A machine-learned model estimated all of the following values to approximate the stated functional; they are not calculations or measurements. Some random noise has been added.

Question: For a single Al interstitial at the plane of contact between VGe2 (CrSi2 type) and Si(111) (remark: an idealized interface), what is the segregation energy (dopant energy at the best interface site minus that inside the semiconductor) in ML-r2SCAN? Answer: -3.16 eV.
We report the ML-r2SCAN segregation energy per atom (most stable interface position minus a position inside the semiconductor) for B on the Si sublattice at the boundary between SiGe(110) and a film of NiSi2 (remark: an idealized interface) as about -0.9 eV.
[ML-r2SCAN] The solute segregation energy (energy with the dopant at its preferred interface site less that with it in the semiconductor) for Se on the Si sublattice located at the SiGe(110)/K (bcc) boundary (remark: an idealized interface) is -3.05 eV.
Within ML-r2SCAN, the segregation energy (energy change on moving the dopant from inside the semiconductor to its most stable interface site) for a single Al atom replacing Ge at the interface of YB2 on Ge(001) (remark: an idealized interface) comes to -1.00 eV.
Here the segregation energy (minimum dopant energy over interface sites minus its energy within the semiconductor) for one Te atom in place of a host Si atom at the junction of ErSi and Si(110) (remark: an idealized interface) is given by ML-r2SCAN as -1.7 eV.
The ML-r2SCAN result for the segregation energy (energy change on moving the dopant from inside the semiconductor to its most stable interface site) of substitutional Se on the Si site at the interface between Sn and Si(111) (remark: an idealized interface) is -2.11 eV.
Applied to a single C atom replacing Ge at the interface of Ge(001) with an overlayer of Ca5Ge3 (remark: an idealized interface), ML-r2SCAN gives the bulk-to-interface transfer energy (dopant energy at the best interface site minus that in the semiconductor) as 0.0 eV.
Modelling a substitutional S atom at the SiGe3(001) face beneath a layer of amorphous Ta0.8Zr0.2O2.4 (remark: an idealized interface; a learned potential made the glass) with ML-r2SCAN, one finds that the segregation energy (energy change on moving the dopant from inside the semiconductor to its most stable interface site) is about -1.05 eV.
